compound & symmetry & case & functional & remark & result \\
\hline
amorphous SiO$_2$/HfO$_2$ with a mixed-oxide dipole layer (75% Ag, 25% B) & - & - & ML-DFT-r2SCAN & a learned potential made the glass; this method failed a lab check; the HfO2 is largely crystalline & V$_{th}$ shift -0.871 V \\
W$_2$MoO$_7$ & No. 4 & - & ML-DFT-r2SCAN & - & K$_0$ 207 GPa \\
Te-Ge-Se-Si glass (35 at.% Ge, 13 at.% Se and 9 at.% Si, balance Te) & - & - & ML-r²SCAN+D3 & a learned potential made the glass & estimated gap without tail states 1.12 eV \\
Hf2ZrTaGaSi & C2 & (021) surface & ML-RPBE & - & RPBE ΔE$_{ads}$(*H) -1.04 eV \\
Cu$_{59}$Si$_7$SnAu$_4$ & No. 2 & - & ML-DFT-r2SCAN & - & K$_0$ 157 GPa \\
AgMg(110)/LiNbO$_3$(11$\bar{2}$0) & - & - & ML-r²SCAN+rVV10 with HSE06 band edges & - & electron barrier height 0.55 eV \\
Sr$_3$FeNb$_2$O$_9$ & No. 12 & - & ML-r²SCAN+U & - & hole effective mass 6.6 m_e \\
NaCaHg & No. 129 & - & ML-r²SCAN+rVV10 & - & E$_f$ -0.33 eV/atom \\